Surrogate-model predictions

We ran ML-estimated HSE06 on a nearest-neighbor pair of a Be_i interstitial and substitutional O on the C sublattice in 3C-SiC and found that its binding energy of the pair in charge state +2 is 1.53 eV.

When germanium replacing a zirconium atom beside copper substituting for hafnium in HfZrO4 (Pc) (an ordered alloy) is calculated with surrogate HSE06 (remark: shallow levels aren't counted), the transition level for -1/-2 relative to the VBM is 1.81 eV.

When Be at a site normally held by Si immediately neighbouring an empty N lattice site in beta-Si3N4 is calculated with surrogate HSE06, the binding energy evaluated at mid-gap is 3.04 eV.

When a complex of the Re_In substitutional defect and an extra H atom between lattice sites at nearest-neighbour separation in bixbyite In2O3 (Ia-3) is calculated with ML-predicted HSE06 (remark: shallow levels aren't counted), the depth of the +4/+3 level below the CBM is 1.06 eV.

When one Sc atom in place of a host Sn atom as a nearest neighbour of the Br_O substitutional defect in cassiterite (SnO2) is calculated with ML-HSE06, the binding energy for E_F pinned at the valence band's top is 1.7 eV.

We ran ML-HSE06 on Br on the Te site next to Sc at a Cd site in zinc-blende CdTe (F-43m) (remark: shallow levels aren't counted) and found that its location of ε(+2/0) above the valence band edge is 1.38 eV.

When a nearest-neighbor pair of a zirconium atom occupying an indium site and selenium on the phosphorus site in ZB InP is calculated with ML-HSE06, the neutral complex dissociation energy is -0.38 eV.

We ran surrogate HSE06 on a nearest-neighbor pair of a Fe atom at an interstitial site and substitutional Ag on the Sr sublattice in tetragonal SrTiO3 (remark: shallow levels aren't counted) and found that its transition level above valence band (0/-1) is 3.37 eV.